Estimates for ideal, clean interfaces

## Bi2Te2Se(0001) covered by TaB2(10-11)
ML-predicted r2SCAN+rVV10 results
remark: this method failed a lab check: work of separation
ideal work of separation (W_sep): 0.6 J/m^2

## BaAg2(011) covered by YB2(10-11)
ML-predicted r2SCAN+rVV10 results
ideal work of separation (W_sep): 1.4 J/m^2

## Pd(100) covered by TiB2(0001)
ML-predicted r2SCAN+rVV10 results
ideal work of separation (W_sep): 5.78 J/m^2

## Cu2CdGeTe4(001) covered by Cu(100)
ML-predicted r2SCAN+rVV10 results
remark: this method failed a lab check: work of separation
ideal work of separation (W_sep): 1.55 J/m^2

## P6/mmm CoSn(10-10) on P4/nmm LaOF(001)
ML-predicted r2SCAN+rVV10 results
remark: this method failed a lab check: work of separation
ideal work of separation (W_sep): 1.02 J/m^2

## Pm-3m HfRu(100) on F-43m ThNiSn(100)
ML-predicted r2SCAN+rVV10 results
remark: this method failed a lab check: work of separation
ideal work of separation (W_sep): 3.29 J/m^2

## VNi3(001) covered by NbPd3(001)
ML-predicted r2SCAN+rVV10 results
ideal work of separation (W_sep): 5.04 J/m^2

## CuPd(110) on Al-terminated AlB2(0001)
ML-predicted r2SCAN+rVV10 results
remark: this method has passed no lab check, and failed one on pairs that react
separation work: 4.13 J/m^2